Every entry in this file is a machine-learned estimate of what the listed functional would return, not a calculated or measured result. Some random noise has been added.

According to ML-estimated HSE06, the binding energy (separated minus paired, all defects neutral) for one F atom in place of a host As atom in the first coordination shell of the Ag interstitial in AlAs (F-43m) equals 1.6 eV.
Result for the Fe(110)/PdCoO2(01-12) (delafossite structure) junction incorporating Si at 0.47 monolayer coverage (remark: this method has passed no lab check, and failed one on pairs that react), ML-estimated r2SCAN+rVV10 level, work of separation (relaxed separated slabs minus the joined interface, per unit area, with the impurity on its preferred side): 2.75 J/m².
ML-estimated HSE06 interstitial-to-cluster binding energy for the Al_i defect added to a complex of one vacancy and three Zn on adjoining lattice sites in germanium (remark: all defects neutral): 3.5 eV.
For the complex binding energy (sum of the two neutral formation energies minus that of the neutral pair) for a pair of adjacent defects in Si3N4 comprising B on the Si sublattice and substitutional Zn on the Si site, the ML-estimated HSE06 value is about 1.3 eV.
The ML-estimated HSE06 result for the binding energy of the nearest-neighbour pair of an adsorbed Mo atom and the Mo monovacancy in monolayer MoTe2 (remark: all defects neutral) is 4.0 eV.
The ML-estimated r2SCAN number for the energy of segregation (dopant at the optimal interface site minus dopant in the semiconductor) of the Yb/SiGe(110) heterointerface hosting interstitial vanadium (remark: an idealized interface) is -1.5 eV.
